Estimated by a model fitted to DFT

ML-r2SCAN+rVV10 gives Pm-3m NdZn(111) on I4/mcm V5Si3(101) an ideal work of separation of 3.16 J/m^2.

ML-r2SCAN+rVV10 gives V(110) deposited on CoSi2(111) (fluorite type) (remark: this method has passed no lab check, and failed one on pairs that react) an ideal work of separation of 4.63 J/m^2.